Task: estimate the ML-r2SCAN with hybrid band edges result for an a-Dy0.7Hf0.3O1.65/4H-SiC gate stack (remark: a learned potential made the glass; this method failed a lab check; 4f levels left out).
Answer: conduction band offset (CBO, barrier for electrons) 0.17 eV

Q: What does ML-r2SCAN+rVV10 give for cubic TbZn(110)/tetragonal Ba2SnO4(001) (remark: this method failed a lab check)?
A: The interfacial work of separation is 1.05 J m-2.

Task: estimate the ML-r2SCAN result for the (111) Ir3RuPb4O16 surface (Pmm2, No. 25).
Answer: E_surf 1.06 J m-2

Q: What does ML-r2SCAN with HSE06 band edges give for Cr/Si(111) (remark: this method failed a lab check)?
A: The n-SBH is 0.49 eV.

Task: estimate the ML-r2SCAN+rVV10 result for C9H12F9OP (R3c).
Answer: formation enthalpy -0.92 eV/atom

Task: estimate the ML-r2SCAN result for Zr2Si on In2AsP(001).
Answer: specific interfacial energy -0.17 J m-2

Task: estimate the ML-r2SCAN result for LiTi9Co2C9 (P4/mmm, No. 123).
Answer: bulk modulus 209 GPa

Q: What does ML-r2SCAN give for the (10-11) Fe3Mn2C4 surface (P-3m1, No. 164)?
A: The workfunction is 4.46 eV.

Task: estimate the ML-r2SCAN+rVV10 with HSE06 band edges result for cubic ScAl3(110)/orthorhombic Sb2S3(100) (remark: this method failed a lab check).
Answer: n-SBH 0.51 eV

Task: estimate the ML-r2SCAN result for Mg2CoSbN (P4/mmm, No. 123).
Answer: plasma frequency ω_p 4.07 eV

Task: estimate the ML model of a learned potential result for amorphous magnesium silicon tungsten oxide (Si/(Mg+Si+W) = 0.27, W/(Mg+Si+W) = 0.22).
Answer: mass density 3.77 g/cm^3

Q: What does ML-r2SCAN give for Ca7ZrN6 (Immm, No. 71)?
A: The hole effective mass m_p* is 2.14 m₀.